Neural-network predictions (not simulated directly):

[ML-r2SCAN+rVV10] amorphous Al47Hf28Ti25 oxide (remark: a learned potential made the glass): density = 5.5 g cm⁻³
[ML-r2SCAN+rVV10] amorphous Ge0.85Zr0.15O2 (remark: a learned potential made the glass): density = 3.9 g cm⁻³
[ML-r2SCAN+rVV10] amorphous Pb0.47Y0.37Te0.16O1.345 (remark: a learned potential made the glass): density = 6.8 g cm⁻³
[ML-r2SCAN+rVV10] amorphous Ge0.13Te0.11Se0.76 (remark: a learned potential made the glass): density = 4.4 g cm⁻³
[ML-r2SCAN+rVV10] amorphous Zr0.41Si0.32La0.27O1.865 (remark: a learned potential made the glass): density = 4.8 g cm⁻³
[ML-r2SCAN] Nb0.88Co0.12 glass (remark: a learned potential made the glass): density = 8.4 g cm⁻³
[ML-r2SCAN+rVV10] amorphous Ge26Te34As40 (remark: a learned potential made the glass): density = 5.2 g cm⁻³
[ML-r2SCAN] W0.66Co0.08Si0.26 glass (remark: a learned potential made the glass): density = 15.1 g cm⁻³
[ML-r2SCAN+rVV10] amorphous Si0.57Al0.39P0.04O1.825 (remark: a learned potential made the glass): density = 2.4 g cm⁻³
[ML-r2SCAN+rVV10] amorphous Al0.47Si0.29Ta0.24O1.885 (remark: a learned potential made the glass): density = 4.2 g cm⁻³
[ML-r2SCAN+rVV10] amorphous Zr0.39Ga0.28Y0.27Ba0.06O1.665 (remark: a learned potential made the glass): density = 5.3 g cm⁻³
[ML-r2SCAN+rVV10] amorphous Te oxynitride with 62% N (remark: a learned potential made the glass): density = 5.0 g cm⁻³
[ML-r2SCAN+rVV10] amorphous silicon aluminum calcium oxynitride (Al/(Si+Al+Ca) = 0.26, Ca/(Si+Al+Ca) = 0.05, N/(N+O) = 0.45) (remark: a learned potential made the glass): density = 2.8 g cm⁻³
[ML-r2SCAN+rVV10] amorphous Mg0.52As0.2Te0.28 (remark: a learned potential made the glass): density = 4.0 g cm⁻³
[ML-r2SCAN+rVV10] amorphous Si0.52Bi0.34Sc0.14O1.76 (remark: a learned potential made the glass): density = 5.0 g cm⁻³
[ML-r2SCAN+rVV10] amorphous Nb56Sc44 oxide (remark: a learned potential made the glass): density = 4.4 g cm⁻³
[ML-r2SCAN] Ba0.77Zr0.08B0.15 glass (remark: a learned potential made the glass): density = 4.4 g cm⁻³
[ML-r2SCAN+rVV10] amorphous Li0.44Ga0.1Te0.46 (remark: a learned potential made the glass): density = 4.4 g cm⁻³
[ML-r2SCAN] amorphous Ni0.44B0.38P0.18 (remark: a learned potential made the glass): density = 6.0 g cm⁻³
[ML-r2SCAN+rVV10] amorphous Zr0.68Te0.26Ga0.06O1.97 (remark: a learned potential made the glass): density = 5.4 g cm⁻³
[ML-r2SCAN] Ni0.39Fe0.36Zr0.25 glass (remark: a learned potential made the glass): density = 7.8 g cm⁻³
[ML-r2SCAN+rVV10] amorphous B54Al27Mg13Sn6 oxynitride with 31% N (remark: a learned potential made the glass): density = 2.8 g cm⁻³
[ML-r2SCAN+rVV10] amorphous Si81Sr13Al6 oxide (remark: a learned potential made the glass): density = 2.6 g cm⁻³
[ML-r2SCAN] Mn0.61Mg0.29P0.1 glass (remark: a learned potential made the glass): density = 4.2 g cm⁻³